Estimates for ideal, clean interfaces

Ti2O3(0001)/HoHg(111) interface; estimated r2SCAN+rVV10; work of separation: 2.99 J/m²